Surrogate-model predictions (not calculations)

crystal	functional	remark	elastic modulus (E) [GPa]
BiGaTaPbOx glass (Bi:Ga:Ta:Pb = 53:16:16:15)	ML-r2SCAN+rVV10	a learned potential made the glass	48.3
HfLaBiOx glass (Hf:La:Bi = 46:32:22)	ML-r2SCAN+rVV10	a learned potential made the glass	89